Surrogate-model predictions

Within ML-r2SCAN+rVV10, the rhenium diboride (11$\bar{2}$0)–copper (001) interface (remark: this method has passed no lab check, and failed one on pairs that react) is found to have an interfacial cleavage energy of 3.95 J m⁻².